Estimates for ideal, clean interfaces

ML-estimated r²SCAN+rVV10 predicts that Fe4N (111) on top of BaCO3 (001) (remark: this method failed a lab check: work of separation) has a work of separation of 0.52 J/m².
ML-estimated r²SCAN+rVV10 predicts that V3B4 (001) on top of YNi2 (111) has a work of separation of 3.62 J/m².
ML-estimated r²SCAN+rVV10 predicts that Nb (111) on top of NbIr (110) has a work of separation of 4.96 J/m².
ML-estimated r²SCAN+rVV10 predicts that Cu15Si4 (110) on top of AlF3 (10-14) (remark: this method failed a lab check: work of separation) has a work of separation of 0.52 J/m².
ML-estimated r²SCAN+rVV10 gives the CoAl (110)/Y2SiO5 (−111) (X2 oxyorthosilicate type) interface (remark: this method failed a lab check: a work of adhesion's change between two substrates) a work of separation of 1.12 J/m².
ML-estimated r²SCAN+rVV10 gives MgAu (100) on top of Mg (10-11) a work of separation of 2.18 J/m².
ML-estimated r²SCAN+rVV10 gives Be(0001) on Si3N4(0001) (β-silicon nitride structure) (remark: this method failed its lab check) a work of separation of 1.29 J/m².
ML-estimated r²SCAN+rVV10 predicts that Pm-3m KZnF3(100) on I4/m Ba2CaWO6(110) has a work of separation of 2.33 J/m².
ML-estimated r²SCAN+rVV10 gives Cu3Au (110) on top of MgH2 (110) (remark: this method failed a lab check: work of separation) a work of separation of 1.45 J/m².
ML-estimated r²SCAN+rVV10 gives FeRh (111) on top of LaCu2 (10-11) a work of separation of 2.98 J/m².
ML-estimated r²SCAN+rVV10 gives V3Sn (110) on top of AlSb (110) (remark: this method failed a lab check: work of separation) a work of separation of 3.41 J/m².
ML-estimated r²SCAN+rVV10 predicts that Pm-3m TmTl(100) on C2/c GdNbO4(110) (remark: this method failed a lab check: work of separation) has a work of separation of 2.05 J/m².
ML-estimated r²SCAN+rVV10 predicts that CuAu (101) on top of CuMnAs (100) has a work of separation of 2.28 J/m².
ML-estimated r²SCAN+rVV10 gives Co2MnGe (111) on top of Ir (111) a work of separation of 4.92 J/m².
ML-estimated r²SCAN+rVV10 predicts that the La (001)/Sc-terminated ScB2 (11−21) (aluminium diboride type) interface (remark: this method has passed no lab check, and failed one on pairs that react) has a work of separation of 1.88 J/m².
ML-estimated r²SCAN+rVV10 gives ScPt (110) on top of Hf5Si3 (10-10) a work of separation of 3.57 J/m².